non-crystalline 62.6Ga2O3–22.8HfO2–14.6GeO2 (mol%) | ML-r²SCAN with HSE06's shift (remark: a learned potential made the glass; this method failed a lab check) | predicted Eg (Tauc) 3.86 eV
non-crystalline Ti14S79Sb7 | ML-r²SCAN with HSE06's shift (remark: a learned potential made the glass; this method failed a lab check) | predicted Eg (Tauc) 1.61 eV
non-crystalline Ga50Ge5Te45 | ML-r²SCAN with HSE06's shift (remark: a learned potential made the glass; this method failed a lab check) | predicted Eg (Tauc) 0.95 eV
non-crystalline Hf0.68Sc0.32O1.628N0.142 | ML-r²SCAN with HSE06's shift (remark: a learned potential made the glass; this method failed a lab check) | predicted Eg (Tauc) 4.38 eV
non-crystalline Ga22Ge8Te70 | ML-r²SCAN with HSE06's shift (remark: a learned potential made the glass; this method failed a lab check) | predicted Eg (Tauc) 0.70 eV
amorphous Si69Mg31 oxynitride with 15% N | ML-r²SCAN with HSE06's shift (remark: a learned potential made the glass; this method failed a lab check) | predicted Eg (Tauc) 5.75 eV
non-crystalline 75BaO–25Al2O3 (mol%) | ML-r²SCAN with HSE06's shift (remark: a learned potential made the glass; this method failed a lab check) | predicted Eg (Tauc) 4.55 eV
non-crystalline 36La2O3–52.9TiO2–11B2O3 (mol%) | ML-r²SCAN with HSE06's shift (remark: a learned potential made the glass; this method failed a lab check) | predicted Eg (Tauc) 4.59 eV
non-crystalline 86.4SiO2–13.6Na2O (mol%) | ML-r²SCAN with HSE06's shift (remark: a learned potential made the glass; this method failed a lab check) | predicted Eg (Tauc) 6.38 eV
non-crystalline 59.3Al2O3–37.4HfO2–3.3Ta2O5 (mol%) | ML-r²SCAN with HSE06's shift (remark: a learned potential made the glass; this method failed a lab check) | predicted Eg (Tauc) 5.51 eV
non-crystalline Sb37Ge20As18In25 | ML-r²SCAN with HSE06's shift (remark: a learned potential made the glass; this method failed a lab check) | predicted Eg (Tauc) 0.27 eV
non-crystalline As32In22Se37S9 | ML-r²SCAN with HSE06's shift (remark: a learned potential made the glass; this method failed a lab check) | predicted Eg (Tauc) 1.26 eV
amorphous Hf95La3Ta2 oxide | ML-r²SCAN with HSE06's shift (remark: a learned potential made the glass; this method failed a lab check) | predicted Eg (Tauc) 5.38 eV
non-crystalline 74HfO2–26TeO2 (mol%) | ML-r²SCAN with HSE06's shift (remark: a learned potential made the glass; this method failed a lab check) | predicted Eg (Tauc) 4.15 eV
non-crystalline Al0.52Zr0.48O1.376N0.243 | ML-r²SCAN with HSE06's shift (remark: a learned potential made the glass; this method failed a lab check) | predicted Eg (Tauc) 4.18 eV
non-crystalline 60SiO2–29MgO–11GeO2 (mol%) | ML-r²SCAN with HSE06's shift (remark: a learned potential made the glass; this method failed a lab check) | predicted Eg (Tauc) 5.51 eV